formula  space group  system  functional  remark  result
LaZrBiSb2O9  #2  -  ML-r2SCAN  -  formation energy -2.35 eV per atom
BiCu2AlS4  #121  -  ML-r2SCAN  without LO-TO splitting  highest zone-center phonon 430 cm⁻¹
Nb  #223  dilute Zn impurity  ML-r2SCAN  -  heat of solution from its element -0.22 eV
KRbGa2Te10  #2  -  ML-r²SCAN+rVV10  -  electron effective mass 0.62 electron masses
Cd3MgCoO6  C2/c  -  ML-r²SCAN+U  -  shear modulus 54 GPa
InTaO4(110) slab  #30  -  ML-r2SCAN  -  ionization energy 7.09 eV
Ga5Ir7(010) slab  #65  -  ML-r2SCAN  -  work function 4.80 eV
CuGeO3(101) slab  #141  from the bulk band edges  ML-r²SCAN+U  -  ionization energy 7.02 eV
Tl(0001)–Pd2Si(10−11) interface  -  -  ML-r²SCAN+rVV10  this method failed a lab check  work of separation 1.56 J/m²
Ca2NdTaO6  P21/c  -  ML-r2SCAN  -  shear modulus 73 GPa
film of a-Ge0.9Sc0.1O1.42N0.35 on GaN  -  -  ML-r²SCAN with hybrid band edges  a learned potential made the glass; this method failed a lab check  electron barrier 0.85 eV
amorphous Ga19Sb13S54Se14  -  -  an ML model of a learned potential  -  density 3.74 g/cm³
pyrochlore Er2Ru2O7  -  absolute temperature 300 K  ML-r2SCAN  -  isotopically pure lattice thermal conductivity 4.4 W/(m K)
SrHfMoO6  #142  -  ML-r2SCAN  without LO-TO splitting  highest zone-center phonon 889 cm⁻¹
Cu alloyed with Ca (T = 650 K)  -  -  ML-r2SCAN  -  free energy of segregation to grain boundaries -1.36 eV
NiPd5S  #123  -  ML-HSE06  -  predicted band gap 0.00 eV